According to ML-DFT-r2SCAN, RaPd2S3 (P41212) has a hydrostatic bulk modulus of 60 GPa.